| formula | symmetry | functional | predicted Eg [eV] |
|---|---|---|---|
| Lu7Gd3Se2I6O10 | P-1, triclinic | ML-HSE | 3.4 |
| MnBi2SbO6 | P21/m, monoclinic | ML-HSE | 2.2 |
| MnYSr2O5 | Cmcm, orthorhombic | ML-HSE | 3.1 |
| MgSO4 | C2/m, monoclinic | ML-HSE | 7.7 |
| CsMnAl2(PO4)3·2H2O | C2/c | ML-HSE | 5.7 |
| Nb8Ti8TlSb7O48 | P1, triclinic | ML-HSE | 3.2 |
| Al2K2H2O3 | C2/m, monoclinic | ML-HSE | 5.7 |
| Mg2Sn2AsP3 | C2 | ML-evGW0 | 2.2 |
| Sn2Mn3Li6GeTe3Se9 | P-1, triclinic | ML-HSE | 1.8 |
| LiYMg2B8F32 | C2/m, monoclinic | ML-HSE | 10.0 |
| Mg2BaLi2GeTe2 | R-3m, rhombohedral | ML-HSE | 1.1 |
| La6H8C6O3F6 | Fdd2 | ML-HSE | 3.0 |
| C3Sn4O7 | Cmc21, orthorhombic | ML-HSE | 3.0 |
| Rh2Al4O9 | P63/mcm, hexagonal | ML-HSE | 3.9 |
| AlSrAgTe3 | Cmcm, orthorhombic | ML-DD-r²SCANH with spin-orbit coupling | 1.1 |
| CdLi6Cl8 | P-1, triclinic | ML-HSE | 5.9 |
| PdGaInF6 | P3m1, trigonal | ML-HSE | 2.6 |
| U3MnRb2O11 | R-3c, rhombohedral | ML-HSE | 3.0 |
| CrZnSc2O6 | Cm, monoclinic | ML-HSE | 2.5 |
| Ba3UVS6 | P4/nbm | ML-G0W0 with spin-orbit coupling | 1.0 |
| PuCuH2Cl8 | P-1, triclinic | ML-HSE | 2.4 |
| MoAgKS4 | I-4, tetragonal | ML-HSE | 1.9 |
| Ba4CaCu2V4F28 | C2 | ML-HSE | 2.2 |
| Zn4Mg2Na3K3O9 | Pm, monoclinic | ML-HSE | 3.3 |
| Rb3ZnCO7P | P21, monoclinic | ML-HSE | 5.6 |
| Ge2Si | P-42m | ML-HSE | 1.0 |
| Ga2Zr2GeO12B2 | C2, monoclinic | ML-HSE | 5.7 |
| GaAgCa6 | I4/mmm, tetragonal | ML-HSE | 0.0 |
| VIn2Hg4Li5S12 | P-4, tetragonal | ML-GW (G₀W₀@r²SCAN) | 2.1 |
| Mo2Li2O7 | Cmc21, orthorhombic | ML-HSE | 3.9 |
| EuNa4Rb2F5 | P-6m2, hexagonal | ML-HSE | 0.3 |
| Y2Cl3F3 | P1, triclinic | ML-DD-r²SCANH with spin-orbit coupling | 8.4 |